# A fitted model's guesses (not first-principles results)

ML-r2SCAN gives MnAg2Au9 [P4/mmm] an unscreened plasma frequency of 6.6 eV.
ML-r2SCAN+D3 predicts that a-Se-Ge-Sb (22 at.% Ge and 19 at.% Sb, balance Se) (remark: a learned potential made the glass) has an estimated Eg excluding tail states of 1.6 eV.
ML-r2SCAN+rVV10 gives amorphous Si58Al27Ti15 oxide (remark: a learned potential made the glass) a mass density of 2.6 g/cm3.
ML-r2SCAN predicts that Al3PdY3Si2 [P-62m, no. 189] has an unscreened plasma frequency ωp from the r²SCAN functional of 3.1 eV.
ML-r2SCAN+rVV10 with HSE06 band edges predicts that ZnSe(110) covered by NaTmS2(10-14) (remark: 4f levels left out) has a valence band discontinuity ΔEv (positive if higher in the film) of -0.7 eV.
ML-r2SCAN+rVV10 predicts that the CrPS4 homobilayer (remark: this method failed a lab check) has a work of separation W_sep of 0.25 J m-2.
ML-r2SCAN+rVV10 predicts that Ca4Sb2O(001)/NiF2(100) (remark: this method failed a lab check) has a W_sep of 1.0 J m-2.
ML-DD-RSH-CAM predicts that a Cl vacancy (VCl) in Sn2YNaCl8 [P2/m, no. 10] (remark: further charges may be stable) has a (0/+1) CTL above the VBM of 3.3 eV.